Neither calculated nor measured, every value below is a machine-learned model's estimate of what the named method would find. Some random noise has been added.

The interstitial trapping energy (energy before capture minus energy after, neutral charge states throughout) obtained with ML-predicted HSE06 hybrid DFT for a single Ni interstitial attached to a vacancy whose nearest neighbours include three As in diamond cubic Si (Fd-3m) is 2.7 eV.
For a system consisting of Bi on Ge's site next to interstitial F in diamond-cubic Ge (Fd-3m), the ML-predicted HSE06 hybrid DFT E$_{b}$ (positive means attraction) for neutral defects is about 1.2 eV.
The ML-predicted HSE06 hybrid DFT functional places the sequential binding energy (energy with which the preformed neutral cluster holds one further neutral interstitial) for elemental silicon-I containing an extra B atom between lattice sites attached to a single S3V defect at 1.6 eV.
For a Bi substitutional on Si complexed with a Cu substitutional on Ge in zinc-blende Si<sub>0.5</sub>Ge<sub>0.5</sub> (ordered alloy), we find the ML-predicted HSE06 hybrid DFT binding energy E<sub>b</sub> for neutral defects (isolated defects minus complex) to be about 1.8 eV.
The ML-predicted HSE06 hybrid DFT value of the interstitial trapping energy for Cu at an interstitial site attached to a vacancy with two Bi on neighbouring lattice sites in diamond cubic Si (Fd-3m) (remark: all defects neutral) is about 2.80 eV.
The predicted total binding energy (fully separated minus clustered, neutral charge states throughout) for a monovacancy with four Mg substituted in its first shell in silicon-I, using ML-predicted HSE06 hybrid DFT, is 5.9 eV.
For Nb in an interstitial position adjacent to H in an interstitial position in zinc-blende Si0.5Ge0.5 (alloy with ordered site occupancy), the E_bind (positive if bound) for neutral pair from neutral constituents expected from ML-predicted HSE06 hybrid DFT is 1.5 eV.
Property: incremental binding energy (separate cluster and interstitial minus the combined complex, all neutral); system: one Mo atom in an interstitial position added to the SbV complex in α-Ge; ML-predicted HSE06 hybrid DFT value: 2.7 eV.
ML-predicted HSE06 hybrid DFT puts the incremental binding energy (separate cluster and interstitial minus the combined complex, all neutral) for a vacancy decorated with three B on adjacent substitutional sites in diamond cubic Si (Fd-3m) with F at an interstitial site attached at 3.2 eV.
Using ML-predicted HSE06 hybrid DFT, we find that the attachment energy (one extra neutral interstitial joining a neutral cluster, positive if bound) for the defect in diamond cubic silicon made by adding N at an interstitial site to a vacancy decorated with four In on adjacent substitutional sites is 2.16 eV.
The interstitial trapping energy for C at an interstitial site trapped by a vacancy whose nearest neighbours include one Zn in diamond-cubic Ge (remark: all defects neutral), according to ML-predicted HSE06 hybrid DFT, is 4.5 eV.
The ML-predicted HSE06 hybrid DFT functional places the E_b (neutral pair from neutral constituents, isolated defects minus complex) for O_{Si}–W_{i} in zinc-blende Si0.5Ge0.5 (ordered alloy) at 2.19 eV.
The ML-predicted HSE06 hybrid DFT result for the pair binding energy (positive means attraction) for neutral pair from neutral constituents of interstitial Mn next to interstitial Ta in diamond-cubic Ge (Fd-3m) is about 2.1 eV.
For the complex formed when interstitial Al joins the vacancy-centred Be2V cluster in diamond cubic Si (Fd-3m) (remark: all defects neutral), the binding energy of the added interstitial expected from ML-predicted HSE06 hybrid DFT is about 3.80 eV.
Within the ML-predicted HSE06 hybrid DFT approximation, the binding energy for neutral defects (isolated defects minus complex) for the Te(Si)–S(i) center in diamond cubic elemental silicon (Fd-3m) takes the value 0.77 eV.
If you need the binding energy E_b (neutral pair from neutral constituents, positive if bound) for N on Si's site next to O on Si's site in zinc-blende SiGe (F-43m, an ordered alloy), ML-predicted HSE06 hybrid DFT gives 1.5 eV.
With exchange and correlation described by ML-predicted HSE06 hybrid DFT, the trap binding energy (last interstitial only, all species neutral, positive if trapped) for the complex formed when one Ni atom in an interstitial position joins a monovacancy with two As substituted in its first shell in diamond-cubic Ge (Fd-3m) is about 3.3 eV.
What does ML-predicted HSE06 hybrid DFT give for the overall binding energy of the dopant-decorated vacancy NAsV in diamond cubic Si (remark: all defects neutral)? 4.4 eV.
